# Neural-network predictions for real and hypothetical materials (not calculations)

Q: What does ML-r2SCAN meta-GGA give for the RbF₂PO₂ (001) surface (#62) (from the bulk band edges)?
A: The ionization energy is 7.3 eV.

Q: What does ML-r2SCAN meta-GGA give for Ti₄Nb₂Bi₃P (#156)?
A: The formation energy is -0.4 eV atom⁻¹.